Surrogate-model predictions

When migration of the N interstitial in zinc telluride (F$\bar{4}$3m, cubic) (zinc-blende, q = -3) is calculated with ML-predicted r2SCAN, the migration barrier is 1.4 eV. We ran estimated r2SCAN on the vanadium–vacancy pair moving on the Si sublattice in elemental silicon (Fd$\bar{3}$m, cubic) (diamond-cubic, q = +2) and found that its migration barrier is 1.78 eV. When the complex formed by Zr-site Al and the Co interstitial in hafnium zirconate (Pc, monoclinic) (ordered alloy phase) is calculated with estimated HSE06, the association energy (> 0 is attractive) for Al$_\text{Zr}^{1-}$ + Co$_\text{i}^{2+}$ → (Al$_\text{Zr}$–Co$_\text{i}$)$^{1+}$ is 1.15 eV. When the complex formed by Si-site C and Si-site Ca in β-trisilicon tetranitride is calculated with ML-predicted HSE06 (remark: shallow levels aren't counted), the (1-/2-) double acceptor level below the conduction band is 3.59 eV.